> what's the room-temperature ML-estimated lattice thermal conductivity of Rb₆Sn₃Au₅?
0.58 W/m·K

As discussed, the ML-estimated lattice contribution to the thermal conductivity of FeGeAs₂ is 3.77 W/(m K).